Estimates, from a fitted model

"Ba2As1.6Bi0.4Se5","ML-estimated thermal conductivity k","0.52 W/(m K)"

Keep in mind that the ML-estimated direct gap of Te0.7Se0.3 is 0.79 eV.

The ML-estimated lattice parameter a associated with Ba0.85Rh0.2Ir3.8As12 (Im-3) is 9.2 Å.

Similarly, the ML-estimated lattice constant a of Im-3m Er3Si2Ni6 is 10.95 angstroms.